Estimated by a model fitted to DFT

Task: estimate the ML-predicted HSE06 result for vacancy-mediated S_As (V_As partner) with charge 0 in zinc-blende GaAs.
Answer: migration barrier 2.57 eV

Q: What does ML-HSE06 give for Pd_i in the 0 charge state in zinc-blende CdTe?
A: The rate-limiting migration barrier is 0.41 eV.

Q: What does ML-estimated HSE06 give for interstitial Mo diffusion in In2O3 (Ia-3) (bixbyite, charge +2)?
A: The migration barrier is 1.67 eV.

Task: estimate the ML-HSE06 result for Si interstitial in charge state -2 in CaF2 (fluorite-type).
Answer: activation energy for migration 1.03 eV

Task: estimate the ML-r2SCAN result for the +1 state of N(i) in α-Al2O3.
Answer: rate-limiting migration barrier 2.65 eV

Task: estimate the estimated r2SCAN result for Zr on interstitial sites, q = +4 in zinc-blende ZnSe.
Answer: migration enthalpy 1.65 eV

Task: estimate the ML-predicted r2SCAN result for Zr migration by the interstitial mechanism in SiC (P63mc) (4H, charge +1).
Answer: migration energy 2.31 eV

Task: estimate the estimated r2SCAN result for W_int in charge state +2 in rhombohedral YOF.
Answer: rate-limiting migration barrier 2.04 eV

Task: estimate the ML-r2SCAN result for P migration by the interstitial mechanism in BeO (P63mc) (wurtzite, charge +5).
Answer: diffusion barrier 3.54 eV

Q: What does ML-estimated r2SCAN give for the -1 state of the interstitial P atom in Cu2O (cuprite)?
A: The hopping barrier for long-range diffusion is 0.81 eV.

Q: What does surrogate r2SCAN give for the Mn interstitial in charge state 0 in Hf0.5Zr0.5O2 in hafnia's polar orthorhombic form, with Hf and Zr in alternate (001) planes?
A: The long-range migration barrier is 1.84 eV.

Q: What does ML-estimated r2SCAN give for the Co interstitial, q = 0 in β-Ga2O3?
A: The diffusion barrier is 0.06 eV.

Task: estimate the ML-predicted r2SCAN result for the 0 state of the B interstitial in SiGe, ordered as zinc blende (the real alloy is random).
Answer: energy barrier for diffusion (excluding formation) 0.79 eV